formula  space group  functional  enthalpy of formation [eV/atom]
SNiGa  P213  ML-r2SCAN meta-GGA  -0.4
CuMg30FeO32  P4/mmm  ML-r2SCAN+U  -2.9
Tb2Co7B3  P6/mmm  ML-r2SCAN meta-GGA  -0.3
Au5Ga  Cmmm  ML-r2SCAN meta-GGA  0.0
Sr2PdZn2  Immm  ML-r2SCAN meta-GGA  -0.4
Sr3Ga  Pnma  ML-r2SCAN meta-GGA  -0.2
Rb2UFCl6  P1  ML-r2SCAN+U  -2.3
TiW4  C2/m  ML-r2SCAN meta-GGA  0.0
Au4TaBi2  P2/c  ML-r2SCAN meta-GGA  0.0
TiZr3Sn4O12  P1  ML-HSEsol  -2.6
MgGaAsS  Pmm2  ML-HSE06 hybrid DFT  -0.9
GaSiF6  P-1  ML-r2SCAN+U  -3.1
K3Ni5ZnAs6  Imm2  ML-r2SCAN+rVV10  -0.4
Sr4CaPd2  Pnma  ML-r2SCAN meta-GGA  -0.4
CaCuHgTe3  P21/m  ML-r2SCAN+rVV10  -0.6
VRu4O12  Immm  ML-r2SCAN meta-GGA  -1.3